Estimates from a network trained on simulations for known or invented materials (not calculations).

crystal  theory  remark  result
AlSb/In0.75Al0.25Sb on AlSb(110)  ML-HSE06+SOC  this method failed a lab check  ΔEv (AlSb relative to In0.75Al0.25Sb) -0.58 eV
interface of In0.125Ga0.875As0.125Sb0.875 with Cd0.875Mg0.125S0.8125Te0.1875 (substrate: InP(001))  ML-HSE06+SOC  this method failed a lab check  ΔEv (In0.125Ga0.875As0.125Sb0.875 relative to Cd0.875Mg0.125S0.8125Te0.1875) 1.67 eV
interface of Cd0.8125Hg0.1875S with In0.25Al0.75As0.625Sb0.375 (substrate: GaAs(001))  ML-HSE06+SOC  this method failed a lab check  ΔEv (Hg0.1875Cd0.8125S relative to In0.25Al0.75As0.625Sb0.375) -1.52 eV
interface of Ga0.75In0.25As with Al0.3125Ga0.6875As0.75Sb0.25 (substrate: GaAs(001))  ML-HSE06+SOC  this method failed a lab check  ΔEv (In0.25Ga0.75As relative to Al0.3125Ga0.6875As0.75Sb0.25) -0.14 eV
interface of In0.25Ga0.75As0.0625P0.9375 with GaAs (substrate: GaAs(001))  ML-HSE06+SOC  this method failed a lab check  ΔEv (In0.25Ga0.75As0.0625P0.9375 relative to GaAs) -0.35 eV
interface of GaSb0.25As0.75 with Al0.875Ga0.125As0.5625P0.4375 (substrate: GaAs(110))  ML-HSE06+SOC  this method failed a lab check  ΔEv (GaAs0.75Sb0.25 relative to Al0.875Ga0.125As0.5625P0.4375) 1.07 eV
interface of AlP0.0625As0.9375 with Cd0.6875Zn0.3125S (substrate: GaAs(110))  ML-HSE06+SOC  this method failed a lab check  ΔEv (AlAs0.9375P0.0625 relative to Zn0.3125Cd0.6875S) 1.05 eV
GaAs0.875P0.125/Al0.625Ga0.375As0.4375P0.5625 on GaAs(001)  ML-HSE06+SOC  this method failed a lab check  ΔEv (GaAs0.875P0.125 relative to Al0.625Ga0.375As0.4375P0.5625) 0.50 eV
In0.625Al0.375As/Al0.6875Ga0.3125As0.125Sb0.875 on GaSb(110)  ML-HSE06+SOC  this method failed a lab check  ΔEv (In0.625Al0.375As relative to Al0.6875Ga0.3125As0.125Sb0.875) -0.37 eV
interface of In0.25Ga0.75As0.1875Sb0.8125 with CdTe0.0625Se0.9375 (substrate: ZnTe(110))  ML-HSE06+SOC  this method failed a lab check  ΔEv (In0.25Ga0.75As0.1875Sb0.8125 relative to CdSe0.9375Te0.0625) 1.32 eV
interface of AlSb0.6875P0.3125 with Hg0.125Zn0.25Cd0.3125Mg0.3125Se (substrate: GaSb(001))  ML-HSE06+SOC  this method failed a lab check  ΔEv (AlP0.3125Sb0.6875 relative to Hg0.125Zn0.25Cd0.3125Mg0.3125Se) 1.07 eV
interface of Ga0.9375Al0.0625As with AlP (substrate: AlAs0.3125P0.6875(110))  ML-HSE06+SOC  this method failed a lab check  ΔEv (Al0.0625Ga0.9375As relative to AlP) 1.19 eV
interface of Ga0.5In0.5P with Ga0.6875Al0.3125As (substrate: GaAs(110))  ML-HSE06+SOC  this method failed a lab check  ΔEv (In0.5Ga0.5P relative to Al0.3125Ga0.6875As) -0.30 eV
interface of Al0.25In0.75As with Hg0.125Cd0.8125Mg0.0625Se (substrate: InP0.5625Sb0.4375(001))  ML-HSE06+SOC  this method failed a lab check  ΔEv (In0.75Al0.25As relative to Hg0.125Cd0.8125Mg0.0625Se) 0.68 eV
In0.375Ga0.625As0.3125P0.6875/In0.125Ga0.875As0.6875Sb0.3125 on In0.25Al0.75As(001)  ML-HSE06+SOC  this method failed a lab check  ΔEv (In0.375Ga0.625As0.3125P0.6875 relative to In0.125Ga0.875As0.6875Sb0.3125) -0.59 eV
interface of Al0.875In0.125As with CdTe (substrate: InP(001))  ML-HSE06+SOC  this method failed a lab check  ΔEv (In0.125Al0.875As relative to CdTe) -0.62 eV